These calculated values have been blurred a little, so none is exact.

At the approximate r2SCAN level, the (−1/0) charge transition level above the VBM for Ge on Zr's site next to a vacancy of O in monoclinic ZrO2 (P21/c) is about 3.1 eV.
In approximate HSE06, the (−1/0) charge transition level above the VBM associated with the complex formed by aluminum replacing gallium and antisite zinc on the gallium sublattice in InGaZnO4 (IGZO) (#10, alloy in an ordered configuration) is about 0.6 eV.
With the approximate PBE0 functional, the (+2/+3) charge transition level above the VBM for the complex formed by nitrogen replacing oxygen and sulfur replacing oxygen in low quartz (silicon dioxide) (remark: the host may rearrange around N_O–S_O(+3); N_O–S_O(+3) may not be converged; the host may rearrange around N_O–S_O(+2)) works out to about 0.63 eV.
Turning to the complex formed by calcium replacing aluminum and zinc replacing aluminum in wurtzite aluminum nitride (#186), the approximate HSE06 (−1/0) charge transition level above the VBM amounts to 0.88 eV.
Using approximate r2SCAN, we find that the (−4/−3) charge transition level above the VBM for the complex formed by magnesium replacing gallium and a vacant gallium site in monoclinic gallia (remark: Mg_Ga–v_Ga(-3) may not be converged; Mg_Ga–v_Ga(-4) may not be converged; Mg_Ga–v_Ga can rearrange into a lower defect) is 1.2 eV.
If you need the (0/+3) charge transition level above the VBM for the complex formed by lithium replacing magnesium and nitrogen replacing oxygen in B1 magnesia, approximate r2SCAN gives about 0.27 eV.
System: F on O's site next to Si on Hf's site in HfZrO4 (Pc, an ordered alloy) (remark: some electrons of F_O–Si_Hf(-2) may be the host's own); functional: approximate r2SCAN; (−2/−1) charge transition level above the VBM: 4.60 eV.
For a system consisting of the complex formed by magnesium replacing silicon and vanadium replacing silicon in 4H-silicon carbide, the approximate HSE06 (0/+1) charge transition level above the VBM is about 0.12 eV.
Within the approximate HSE06 approximation, the (+1/+3) charge transition level above the VBM for As on N's site next to interstitial Ga in wurtzite GaN (P63mc) takes the value about 1.74 eV.
Property: (+1/+2) charge transition level above the VBM; system: the complex formed by scandium replacing hafnium and silicon replacing hafnium in o-hafnium dioxide (#29) (remark: the host may rearrange around Sc_Hf–Si_Hf(+1); the host may rearrange around Sc_Hf–Si_Hf(+2)); approximate HSE06 value: about 0.58 eV.
According to approximate PBE0, the (0/+1) charge transition level above the VBM for the complex formed by lanthanum replacing aluminum and interstitial oxygen in corundum (aluminium oxide) equals 1.7 eV.
The approximate r2SCAN value of the (−2/0) charge transition level above the VBM for F on O's site next to La on Hf's site in monoclinic HfO2 (P21/c) is 4.97 eV.
Question: For the complex formed by silicon replacing hafnium and a vacant oxygen site in monoclinic hafnium dioxide (remark: some electrons of Si_Hf–v_O(-4) may be the host's own), what is the (−4/−2) charge transition level above the VBM in approximate PBE0? Answer: 5.65 eV.
The approximate r2SCAN number for the (0/+1) charge transition level above the VBM of Si on Sc's site next to Zr on Sc's site in cubic Sc2O3 (Ia-3) is about 4.2 eV.
